* rhombohedral YSeO (R$\bar{3}$m, #166): ML-r2SCAN + SOC conduction-band spin splitting 0 meV
* orthorhombic Pd$_{9}$ScHf$_{2}$ (Imma, #74): ML-r2SCAN imaginary part of the dielectric constant due to interband transitions at 0.5 eV 12